Estimates for ideal, clean interfaces

- Co (0001) (P63/mmc)/Cd2GeAs4 (100) (Pnma) stack: estimated r2SCAN+rVV10 (remark: this method failed a lab check: work of separation) W_sep 1.89 J/m²
- Fe (110) (Im-3m)/KBr (100) (Fm-3m) stack: estimated r2SCAN+rVV10 (remark: this method failed a lab check: work of separation) W_sep 0.31 J/m²
- TiN (100) (Fm-3m)/MgTa2O6 (100) (P42/mnm) stack: estimated r2SCAN+rVV10 (remark: this method failed a lab check: work of separation) W_sep 0.96 J/m²
- Fm-3m InTe(100) on F-43m GaAs(100): estimated r2SCAN+rVV10 (remark: this method failed a lab check: work of separation) W_sep 0.83 J/m²
- NbTe2 (20-1) (C2/m)/Ti3Al (0001) (P63/mmc) stack: estimated r2SCAN+rVV10 W_sep 1.79 J/m²
- WN (10-12) (P-6m2)/Ca (111) (Fm-3m) stack: estimated r2SCAN+rVV10 W_sep 2.53 J/m²
- LaNi2 (110) (Fd-3m)/Y2Ti2O7 (110) (Fd-3m) stack: estimated r2SCAN+rVV10 (remark: this method failed a lab check: work of separation) W_sep 1.51 J/m²
- Fm-3m Al(100) on Fd-3m SrPd2(100): estimated r2SCAN+rVV10 W_sep 3.16 J/m²
- Os (10-11) (P63/mmc)/PtGe (001) (Pnma) stack: estimated r2SCAN+rVV10 W_sep 3.94 J/m²
- HoTe (100) (Fm-3m)/TaN (10-10) (P-62m) stack: estimated r2SCAN+rVV10 W_sep 2.46 J/m²
- Fddd TiSi2(010) on P4/mbm Hf3Si2(100): estimated r2SCAN+rVV10 W_sep 3.68 J/m²
- MgPSe3 (0001) (R-3)/MoSe2 (0001) (P63/mmc) stack: estimated r2SCAN+rVV10 W_sep 0.26 J/m²
- CaSnO3 (001) (Pnma)/Cu3TaSe4 (110) (P-43m) stack: estimated r2SCAN+rVV10 W_sep 0.96 J/m²
- Y4C5 (010) (Pbam)/Ti3Se4 (10-10) (P63/m) stack: estimated r2SCAN+rVV10 W_sep 2.33 J/m²
- Sr (10-11) (P63/mmc)/RbNdSe2 (10-11) (R-3m) stack: estimated r2SCAN+rVV10 (remark: this method failed a lab check: work of separation) W_sep 0.74 J/m²
- TiSi2 (021) (Cmcm)/AuSn (0001) (P63/mmc) stack: estimated r2SCAN+rVV10 W_sep 2.47 J/m²
- MoB2 (10-14) (R-3m)/Cd (0001) (P63/mmc) stack: estimated r2SCAN+rVV10 W_sep 1.78 J/m²
- P-3m1 Ti2O(01-11) on I-42d AgInS2(110): estimated r2SCAN+rVV10 (remark: this method failed a lab check: work of separation) W_sep 2.23 J/m²
- Rh2P (111) (Fm-3m)/TmAu (110) (Pm-3m) stack: estimated r2SCAN+rVV10 W_sep 3.21 J/m²
- Mo2B (211) (I4/mcm)/YbHg (110) (Pm-3m) stack: estimated r2SCAN+rVV10 W_sep 2.72 J/m²
- I41/amd Sn(110) on I-42d CuInSe2(103): estimated r2SCAN+rVV10 (remark: this method failed a lab check: work of separation) W_sep 0.9 J/m²
- Bi2In4S9 (100) (P21/m)/Sb2Se3 (101) (Pnma) stack: estimated r2SCAN+rVV10 W_sep 0.28 J/m²
- Sn (110) (I41/amd)/CuS (0001) (P63/mmc) stack: estimated r2SCAN+rVV10 W_sep 1.08 J/m²
- Pt(001) on MgTiO3(0001) (ilmenite structure): estimated r2SCAN+rVV10 (remark: this method failed a lab check: a work of adhesion's change between two substrates) W_sep 1.05 J/m²